These calculated values have been blurred a little, so none is exact.

The value we adopt for the approximate r2SCAN impurity transfer energy from bulk GaAs to bulk Al0.5Ga0.5As of Te substituting for As at the Al0.5Ga0.5As/GaAs(001) heterointerface (1.56×10¹⁴ per cm²) is -0.01 eV.
Note that the approximate HSE06+SOC CBO (second layer relative to the first layer) for the Al0.25Ga0.75As0.8125P0.1875/In0.3125Al0.25Ga0.4375As interface on a (001) GaAs substrate is -0.4 eV.
Within the approximate r2SCAN with HSE06 band edges approximation, the Schottky barrier height for holes for TiCu2Al/diamond(111) (remark: this method failed its lab check) takes the value 1.7 eV.
Result for interstitial silver diffusion in BN (P6_3/mmc, #194, hexagonal, net charge 0, unpaired electrons: 1), approximate HSE06 level, 2D migration barrier in the (0 0 1) plane: about 0.2 eV.
When Pm-3m ZrIr3(110) on F-43m LiZnP(110) (remark: this method failed a lab check: a barrier's change between two metals on one substrate) is treated with approximate r2SCAN+rVV10 with HSE06 band edges, the Schottky barrier height for electrons is about 0.99 eV.
System: an interfacial As_Ge or As_Si defect in the Si0.75Ge0.25/Si(110) heterostructure (1.19×10¹⁴ per cm²) (remark: the alloy is an ordered stand-in); functional: approximate r2SCAN; interfacial segregation energy (Si bulk reference): -0.06 eV.
The entry for interstitial cobalt diffusion in MoS2 (P6_3/mmc, #194, bulk 2H, singly positive, unpaired electrons: 2) records the approximate r2SCAN 2D migration barrier in the (0 0 1) plane as about 0.97 eV.
For a system consisting of GaAs0.4375P0.5625/In0.1875Ga0.8125P on GaAs0.5625P0.4375(001), the approximate HSE06+SOC CBO (second layer relative to the first layer) is -0.3 eV.
